Learned estimates of DFT results for materials that may not exist:

ML-r2SCAN run on Sb2Ge2S7 (No. 2) finished: high-frequency relative permittivity = 6.23
ML-r²SCAN+U run on FeMnF6 (No. 147), (10-10) surface, from the bulk band edges finished: IP = 8.80 eV
ML-r²SCAN+U run on Ag8In3Zr4O12 (No. 216) finished: estimated energy gap = 0.00 eV
ML-r2SCAN run on amorphous La34S24Hf23Zr19 oxide (remark: a learned potential made the glass) finished: zero-frequency dielectric constant = 17.1
ML-HSE06 + SOC run on InGaAs (In content 37.5%)–In0.125Al0.8125Ga0.0625As0.6875Sb0.3125 heterointerface grown on InP(001) (remark: this method failed a lab check) finished: CBM of the second layer relative to the first layer = 0.91 eV
ML-r2SCAN run on PtTi gate on amorphous HfO2, interfacial oxygen 4.5 nm⁻² (remark: a learned potential made the glass) finished: work of separation W_sep without relaxation = 3.98 J/m²
ML-r2SCAN run on crystalline MoAlN2 gate on amorphous ZrO2 (remark: a learned potential made the glass) finished: work of separation W_sep without relaxation = 2.81 J/m²
ML-r²SCAN+rVV10 run on amorphous Ta72Zr14S14 oxide (remark: a learned potential made the glass) finished: elastic modulus (E) = 85 GPa
ML-r²SCAN and PBEsol+U run on CrLaOSe2 (No. 62) finished: high-frequency relative permittivity = 11.2
ML-r2SCAN run on Te3Pb2C3S8 (No. 100), Va_{S}× center, S-rich growth conditions finished: ΔE_f = 0.73 eV
ML-r²SCAN on a learned potential's paths run on IrFe5 (No. 38), migration of the Fe interstitial, path: the easiest finished: diffusion energy barrier = 0.34 eV
ML-r2SCAN run on ordered K0.75Rb0.25Sn (No. 63), (1 1 0) surface, from the bulk band edges finished: IP = 2.55 eV
ML-r²SCAN+rVV10 run on Na3VH6 (P21/c) finished: electron effective mass m* = 3.7 mₑ
ML-r²SCAN+rVV10 run on HgFr6I6Cl2 (No. 225) finished: electron effective mass m* = 0.51 mₑ
ML-r²SCAN+rVV10 run on amorphous W0.76La0.24O2.64 (remark: a learned potential made the glass) finished: density = 5.83 g/cm³
ML-r²SCAN+rVV10 run on KTeSe (No. 14) (remark: without LO-TO splitting) finished: highest-frequency Γ mode without LO–TO splitting = 218 cm^-1
an ML model of an optimally tuned hybrid with spin-orbit coupling run on Cd14Mg5Ge21Te9P16 (No. 1) finished: estimated energy gap = 1.03 eV
ML-HSE06 + SOC run on AlGaAs (Al content 93.75%)–AlGaAs (Al content 68.75%) heterointerface grown on In0.3125Ga0.6875As(001) (remark: this method failed a lab check) finished: VBM of the first layer relative to the second layer = -0.16 eV
ML-r²SCAN+rVV10 run on Cu3O4InF (No. 57) finished: estimated energy gap = 0.71 eV
ML-r2SCAN run on MgAl4Co2Ge3S15 (C2/c) finished: shear modulus G = 26.9 GPa
ML-r²SCAN+rVV10 with HSE06 band edges run on X2 oxyorthosilicate-type Y2SiO5 (−111)–Tl (0001) interface finished: n-type barrier height = 2.73 eV
ML-r2SCAN run on NiCN3H3 (No. 176) (remark: without LO-TO splitting) finished: highest-frequency Γ mode without LO–TO splitting = 3664 cm^-1
ML-r²SCAN with HSE06 band edges run on SrZn2(AsO4)2 (P21/c), As vacancy (remark: further charges may be stable) finished: (0/-) charge transition level above the VBM = 2.85 eV
ML-r²SCAN+rVV10 with HSE06 band edges run on hexagonal C (0001) on orthorhombic OsAs2 (010) (remark: this method failed a lab check) finished: n-type barrier height = 0.25 eV